Machine-learning estimates, not calculations

Q: What does surrogate r2SCAN+rVV10 give for the P6_3/mmc Ti(0001)/Pnma BaCO3(100) interface (remark: this method failed a lab check: work of separation)?
A: The work of separation is 1.43 J/m².

Task: estimate the surrogate r2SCAN+rVV10 result for P63/mmc V2AlC(0001) on I4/mmm ZrH2(112).
Answer: work of separation 3.01 J/m²

Q: What does surrogate r2SCAN+rVV10 give for the Pm-3n Nb3Sn(111)/Fm-3m BaF2(111) interface (remark: this method failed a lab check: work of separation)?
A: The work of separation is 1.31 J/m².

Task: estimate the surrogate r2SCAN+rVV10 result for the Cmcm BaPd(010)/Pnnm NiSb2(010) interface.
Answer: work of separation 1.43 J/m²